# Machine-learning estimates for materials that may not exist (not first-principles results)

We ran ML-HSE06+SOC on the AlAs<sub>0.25</sub>Sb<sub>0.75</sub>/In<sub>0.6875</sub>Al<sub>0.1875</sub>Ga<sub>0.125</sub>P heterojunction (substrate: In<sub>0.25</sub>Al<sub>0.75</sub>Sb(001)) (remark: this method failed a lab check) and found that its conduction-band offset (second layer minus the first layer) is -0.62 eV.

When Mo migration by the vacancy mechanism in GeMoPdAuO6 [I-4] (charge: 2, path: the easiest) is calculated with ML-HSE06 on a learned potential's paths, the migration barrier is 2.55 eV.

We ran ML-r²SCAN+rVV10 on Ba<sub>4</sub>OSe<sub>2</sub>S [#74] and found that its effective mass of a hole (m*<sub>h</sub>) is 1.01 m_0.

When Ga<sub>2</sub>Se<sub>3</sub> (010) (Cc)/Pb<sub>3</sub>O<sub>4</sub> (100) (Pbam) is calculated with ML-r²SCAN+rVV10 (remark: this method failed a lab check), the ideal work of separation (W<sub>sep</sub>) is 0.77 J m-2.

When Ni<sub>2</sub>Ga<sub>2</sub>Hf [#6] is calculated with ML-r²SCAN+rVV10, the modulus of rigidity is 69 GPa.

We ran ML-r²SCAN+rVV10 on (Nb<sub>2</sub>O<sub>5</sub>)<sub>0.29</sub>(SiO<sub>2</sub>)<sub>0.555</sub>(ZnO)<sub>0.155</sub> glass (remark: a learned potential made the glass) and found that its formation energy per atom is -2.79 eV/atom.

We ran ML-r2SCAN meta-GGA on a (331)-oriented Fe<sub>2</sub>VY surface [#225] and found that its work function is 3.16 eV.

We ran ML-r²SCAN+rVV10 with HSE06 band edges on P6/mmm HfB2(11-20) on R3m MoS2(0001) (remark: this method failed a lab check) and found that its Schottky barrier to the conduction band is 0.50 eV.

We ran ML-r2SCAN meta-GGA on amorphous Co60B28Nb12 (remark: a learned potential made the glass; the modulus is about 15% above a fully relaxed glass's) and found that its Young modulus is 205 GPa.

We ran ML-r2SCAN meta-GGA on (ZnO)<sub>0.958</sub>(Ga<sub>2</sub>O<sub>3</sub>)<sub>0.042</sub> glass (remark: a learned potential made the glass) and found that its static dielectric constant ε<sub>0</sub> is 12.0.

When ordered In<sub>0.625</sub>Ga<sub>0.375</sub> [#55] is calculated with ML-r2SCAN meta-GGA (remark: without LO-TO splitting), the ω<sub>max</sub>(Γ) is 170 cm^-1.

When the point defect V<sub>Mo</sub><sup>0</sup> in FeMo<sub>4</sub>Zr<sub>9</sub> [#194] (in the molybdenum-rich limit) is calculated with ML-r2SCAN meta-GGA, the formation energy is 2.60 eV.

We ran ML-r²SCAN+U on AlFe3Ag6B2O12 [P-3m1] and found that its effective mass of a hole (m*<sub>h</sub>) is 3.16 m_0.

We ran ML-r2SCAN meta-GGA on Hf<sub>3</sub>Bi<sub>2</sub>Lu<sub>2</sub>O<sub>12</sub> [#2] and found that its effective mass of a hole (m*<sub>h</sub>) is 3.21 m_0.

When Si<sub>0.83</sub>Ta<sub>0.12</sub>Mg<sub>0.05</sub>O<sub>1.026</sub>N<sub>0.656</sub> glass is calculated with ML-r2SCAN meta-GGA (remark: a learned potential made the glass), the formation energy per atom is -2.08 eV/atom.

We ran an ML model of the study of adsorption in HSE06+D4 (starting from r²SCAN's structures) on a (210)-oriented SnMgCu<sub>2</sub>Se<sub>4</sub> surface [#31] and found that its S* adsorption energy ΔE<sub>ads</sub> (hybrid DFT, HSE06+D4) is 0.39 eV.

When (SiO<sub>2</sub>)<sub>0.8</sub>(MgO)<sub>0.174</sub>(Ta<sub>2</sub>O<sub>5</sub>)<sub>0.026</sub> glass is calculated with ML-r2SCAN meta-GGA (remark: a learned potential made the glass), the predicted bandgap energy with band tails included is 4.19 eV.

When the interface between Al (001) and matlockite-type BiOCl (001) is calculated with ML-r²SCAN+rVV10 (remark: this method failed a lab check), the separation work is 0.29 J m-2.

When the point defect F<sub>O</sub> in Li<sub>2</sub>O<sub>2</sub> [#189] is calculated with ML-r²SCAN with HSE06 band edges (remark: further charges may be stable), the (0/+) CTL above the VBM is 0.80 eV.

We ran ML-HSE06 with spin-orbit coupling where it matters, averaged at 300 K, over all directions on TeSiAs<sub>2</sub> [#13] and found that its avg. m<sub>h</sub>* at the HSE06 level is 0.33 m_0.

We ran ML-r²SCAN+rVV10 on the interface between Ta (110) and calcite-type MgCO<sub>3</sub> (10−14) (remark: this method failed a lab check) and found that its separation work is 0.81 J m-2.

We ran ML-r2SCAN meta-GGA on SnTi<sub>3</sub>O<sub>7</sub> [#11] and found that its predicted bandgap energy is 1.78 eV.

We ran ML-r²SCAN+rVV10 on MoSSe monolayer (Se side down) in contact with HfN (100) and found that its unrelaxed work of separation W<sub>sep</sub> is 1.19 J m-2.

We ran ML-r2SCAN meta-GGA on ordered Ba<sub>0.75</sub>Ca<sub>0.25</sub>SnO<sub>3</sub> [#41] and found that its static dielectric constant κ is 19.5.

When the LuNbO<sub>4</sub> (010) (C2/c)/CaZn<sub>2</sub>As<sub>2</sub> (0001) (P-3m1) interface is calculated with ML-r²SCAN+rVV10 with HSE06 band edges, the valence-band offset (film minus the substrate) is -4.45 eV.

When (PbO)<sub>0.93</sub>(Al<sub>2</sub>O<sub>3</sub>)<sub>0.07</sub> glass is calculated with ML-r2SCAN meta-GGA (remark: a learned potential made the glass), the static dielectric constant ε<sub>0</sub> is 18.3.

We ran ML-RPBE on a (011)-oriented SnFeSc surface [#44] and found that its hydrogen adsorption energy calculated with the RPBE functional is -0.65 eV.

When Si<sub>2</sub>B<sub>47</sub>C<sub>51</sub> glass (at.%, 2.778 g/cm3) is calculated with ML-r²SCAN+rVV10 (remark: a learned potential made the glass), the Young modulus is 433 GPa.

We ran ML-r2SCAN meta-GGA on ZnNi<sub>3</sub>Si<sub>2</sub> [#1] (remark: without LO-TO splitting) and found that its ω<sub>max</sub>(Γ) is 417 cm^-1.

We ran ML-r²SCAN+rVV10 on ThSe (100) (Fm-3m)/SrO (100) (Fm-3m) (remark: this method failed a lab check) and found that its ideal work of separation (W<sub>sep</sub>) is 0.67 J m-2.

We ran ML-r2SCAN meta-GGA on a (301)-oriented IrLi<sub>2</sub>F<sub>6</sub> surface [#136] (from the bulk band edges) and found that its ionization potential (IP) is 7.18 eV.

We ran ML-r²SCAN+rVV10 with HSE06 band edges on Pm-3m VIr3(110) on P63mc AlN(11-20) (remark: this method failed a lab check) and found that its Schottky barrier to the conduction band is 3.03 eV.